Neural-network predictions (not simulated directly):

We ran ML-r2SCAN with HSE06 band edges on F on Sr's site in SrY2Te4 (space group Cmcm) (in the growth that favours it most) (remark: further charges may be stable) and found that its formation energy with the Fermi level at midgap is 1.37 eV.
When Ga3FeW intermetallic (space group P-6m2, no. 187) is calculated with ML-r2SCAN, quasi-harmonic to first order, the mean linear thermal expansion coefficient at room temperature from r2SCAN is 11.7 ppm/°C.
When a (001) slab of Ti5Ga3IrPt18 intermetallic (space group Cm, no. 8) is calculated with ML-DFT (r2SCAN), the surface energy σ is 1.67 J/m2.
When amorphous Mo63Al29Te8 oxide is calculated with ML-r2SCAN+rVV10 (remark: a learned potential made the glass), the density (d) is 4.39 g/cm^3.
When the Tc impurity in Ru at T = 550 K is calculated with ML-DFT (r2SCAN), the Gibbs free energy of grain boundary segregation is -0.09 eV.
When a Sc vacancy in silver bismuth scandium selenide (Ag2BiScSe4) (space group P2/m, no. 10) is calculated with ML-r2SCAN with HSE06 band edges (remark: further charges may be stable), the charge-state transition level (0/−) referenced to the VBM is 0.00 eV.
When a (30-31) slab of zirconium vanadium boride (ZrVB4) (space group P6/mmm, no. 191) is calculated with ML-DFT (r2SCAN), the electron work function is 4.08 eV.
We ran ML-DFT (r2SCAN) on Y4HfTiPt intermetallic (space group P3m1, no. 156) and found that its ω_p is 1.78 eV.
When a neutral P vacancy in BeSiP2 (space group P-4m2, no. 115) (P-rich chemical potentials) is calculated with ML-r2SCAN+rVV10, the E_form is 3.80 eV.
When scandium zinc boride (Sc2ZnB6) (space group R-3m, no. 166) is calculated with ML-DFT (r2SCAN), the electrical resistivity at 300 K is 16.8 uOhm cm.
We ran ML-DFT (r2SCAN) on Ge as a dilute alloying solute in aluminium (Al) (space group P6_3/mmc, no. 194) and found that its ΔH_sol (elemental solute reference) is 0.69 eV.
When Os as a dilute alloying solute in iridium (Ir) (space group Fm-3m, no. 225) is calculated with ML-DFT (r2SCAN), the ΔH_sol (elemental solute reference) is 0.05 eV.
We ran ML-DFT (r2SCAN) on cupric sulfate (CuSO4) (space group P2_1/m, no. 11) (remark: without LO-TO splitting) and found that its highest optical phonon frequency at Γ is 1229 cm⁻¹.
When MgInGaO4 (space group Cm) is calculated with ML-DFT (r2SCAN), the total (electronic + ionic) dielectric constant is 9.7.
When F-43m AlAs(100) on R-3 BePtF6(01-12) is calculated with ML-r2SCAN+rVV10 with HSE06 band edges, the ΔE_v (AlAs relative to BePtF6) is 2.72 eV.
When Pd(111) on a HfO2(110) (polar orthorhombic hafnia type) substrate is calculated with ML-r2SCAN+rVV10 with HSE06 band edges, the electron Schottky barrier is 3.47 eV.